Machine-learning estimates for materials that may not exist.

Within ML-r2SCAN+rVV10, amorphous Zn0.68Sn0.32O1.32 (remark: a learned potential made the glass) is found to have a mass density (ρ) of 6.07 g/cm^3.
amorphous Ge0.52Zr0.48O2 was studied in ML-r2SCAN+rVV10 (remark: a learned potential made the glass), where its mass density (ρ) equals 4.76 g/cm^3.
Within ML-r2SCAN+rVV10, amorphous Hf50Y33Ti17 oxide (remark: a learned potential made the glass) is found to have a mass density (ρ) of 7.25 g/cm^3.
amorphous Ca69Na18Cu13 oxide was studied in ML-r2SCAN+rVV10 (remark: a learned potential made the glass), where its mass density (ρ) equals 3.20 g/cm^3.
Within ML-r2SCAN+rVV10, amorphous Sr0.58Zn0.25B0.17O1.085 (remark: a learned potential made the glass) is found to have a mass density (ρ) of 4.50 g/cm^3.
Within ML-r2SCAN+rVV10, amorphous SiBOxNy (Si:B = 91:9, O:N = 69:31) (remark: a learned potential made the glass) is found to have a mass density (ρ) of 2.45 g/cm^3.
Within ML-r2SCAN+rVV10, amorphous Ag0.46Te0.2Se0.34 (remark: a learned potential made the glass) is found to have a mass density (ρ) of 7.06 g/cm^3.
amorphous Ta53Zn25Ti22 oxide was studied in ML-r2SCAN+rVV10 (remark: a learned potential made the glass), where its mass density (ρ) equals 6.70 g/cm^3.
amorphous Co0.45Sc0.22B0.33 was studied in ML-r²SCAN (remark: a learned potential made the glass), where its mass density (ρ) equals 5.96 g/cm^3.
Within ML-r2SCAN+rVV10, amorphous Zn0.63Ga0.25Ge0.12O1.245 (remark: a learned potential made the glass) is found to have a mass density (ρ) of 5.26 g/cm^3.
Within ML-r2SCAN+rVV10, amorphous Hf0.45Zr0.39Ti0.16O2 (remark: a learned potential made the glass) is found to have a mass density (ρ) of 7.11 g/cm^3.
Within ML-r²SCAN, amorphous Co51B39Ta10 (remark: a learned potential made the glass) is found to have a mass density (ρ) of 9.41 g/cm^3.
amorphous Co88Hf12 oxide was studied in ML-r2SCAN+rVV10 (remark: a learned potential made the glass), where its mass density (ρ) equals 6.45 g/cm^3.
amorphous Pb0.72Ba0.28O was studied in ML-r2SCAN+rVV10 (remark: a learned potential made the glass), where its mass density (ρ) equals 7.25 g/cm^3.
amorphous Si0.4Bi0.39Nb0.21O1.91 was studied in ML-r2SCAN+rVV10 (remark: a learned potential made the glass), where its mass density (ρ) equals 5.39 g/cm^3.
Within ML-r2SCAN+rVV10, amorphous Si0.51Mg0.4Al0.09O1.555 (remark: a learned potential made the glass) is found to have a mass density (ρ) of 2.71 g/cm^3.
amorphous Si71Al20Se9 oxide was studied in ML-r2SCAN+rVV10 (remark: a learned potential made the glass), where its mass density (ρ) equals 2.46 g/cm^3.
amorphous P56Co29In15 oxide was studied in ML-r2SCAN+rVV10 (remark: a learned potential made the glass), where its mass density (ρ) equals 3.62 g/cm^3.
amorphous Si21Sb14As9Se56 was studied in ML-r2SCAN+rVV10 (remark: a learned potential made the glass), where its mass density (ρ) equals 3.99 g/cm^3.
amorphous Co0.3Sb0.16Se0.54 was studied in ML-r2SCAN+rVV10 (remark: a learned potential made the glass), where its mass density (ρ) equals 5.67 g/cm^3.
Within ML-r2SCAN+rVV10, amorphous Li0.49Ta0.46P0.05O1.52 (remark: a learned potential made the glass) is found to have a mass density (ρ) of 6.01 g/cm^3.
amorphous Ga14Na24Se62 was studied in ML-r2SCAN+rVV10 (remark: a learned potential made the glass), where its mass density (ρ) equals 4.24 g/cm^3.
amorphous La52Al48 oxynitride with 47% N was studied in ML-r2SCAN+rVV10 (remark: a learned potential made the glass), where its mass density (ρ) equals 5.14 g/cm^3.
Within ML-r2SCAN+rVV10, amorphous Sn0.2Sb0.13Se0.67 (remark: a learned potential made the glass) is found to have a mass density (ρ) of 5.06 g/cm^3.
Within ML-r2SCAN+rVV10, amorphous Mg0.3Al0.25Ge0.23S0.22 (remark: a learned potential made the glass) is found to have a mass density (ρ) of 3.07 g/cm^3.
amorphous Fe28S51Te21 was studied in ML-r2SCAN+rVV10 (remark: a learned potential made the glass), where its mass density (ρ) equals 4.25 g/cm^3.
amorphous Co0.44Mn0.41Hf0.15 was studied in ML-r²SCAN (remark: a learned potential made the glass), where its mass density (ρ) equals 9.10 g/cm^3.
a-Ga–Si–Te (24 at.% Ga, 17 at.% Si and 59 at.% Te) was studied in ML-r2SCAN+rVV10 (remark: a learned potential made the glass), where its mass density (ρ) equals 4.82 g/cm^3.
amorphous Ba0.69Ti0.22B0.09O1.265 was studied in ML-r2SCAN+rVV10 (remark: a learned potential made the glass), where its mass density (ρ) equals 5.02 g/cm^3.
Within ML-r2SCAN+rVV10, amorphous Ge30As33Te22S15 (remark: a learned potential made the glass) is found to have a mass density (ρ) of 4.73 g/cm^3.
amorphous Ni–Cu–B (60 at.% Ni, 10 at.% Cu and 30 at.% B) was studied in ML-r²SCAN (remark: a learned potential made the glass), where its mass density (ρ) equals 8.08 g/cm^3.
Within ML-r²SCAN, amorphous Fe0.75Sc0.08B0.17 (remark: a learned potential made the glass) is found to have a mass density (ρ) of 6.79 g/cm^3.